| compound | space group | system | method | remark | result |
|---|---|---|---|---|---|
| Ta3Sb/CdS (0001) Schottky contact | - | - | ML-r2SCAN | - | interfacial energy γ 0.38 J/m² |
| Zn3Ga10Hg2Te20 | Pna21 | - | ML-HSE06 | - | optical dielectric constant 8.9 |
| amorphous Sc40Ti31Mo29 oxynitride with 45% N | - | - | ML-r²SCAN with HSE06's shift | a learned potential made the glass; this method failed a lab check | predicted Tauc gap 3.07 eV |
| lithium gallium sulfide (LiGaS2) | R-3m | (0001) surface, from the bulk band edges | ML-r²SCAN+rVV10 | - | valence band maximum below the vacuum level 4.49 eV |